# Estimates from a network trained on simulations for known or invented materials (not first-principles results)

* TiGe (Pnma, No. 62): ML-r2SCAN mean linear thermal expansion at 300 K 10.0 ppm/K
* Ba4Th3O10 (Pbca, No. 61): ML-r2SCAN mean linear thermal expansion at 300 K 8.7 ppm/K
* Nb3Mn3C (Fd-3m, No. 227): ML-r2SCAN mean linear thermal expansion at 300 K 7.8 ppm/K
* Rh3SbTe (Cmcm, No. 63): ML-r2SCAN+rVV10, quasi-harmonic to first order mean linear thermal expansion at 300 K by r2SCAN 10.9 10⁻⁶/K
* Ti2MnGa5 (P4/mmm): ML-r2SCAN mean linear thermal expansion at 300 K 13.5 ppm/K
* Zn3P (P4/m, No. 83): ML-r2SCAN mean linear thermal expansion at 300 K 22.2 ppm/K
* TiZn3Ge3 (R-3m, No. 166): ML-r2SCAN, quasi-harmonic to first order mean linear thermal expansion at 300 K by r2SCAN 15.3 10⁻⁶/K
* MgSe (P6_3mc, No. 186): ML-r2SCAN, quasi-harmonic to first order mean linear thermal expansion at 300 K by r2SCAN 5.6 10⁻⁶/K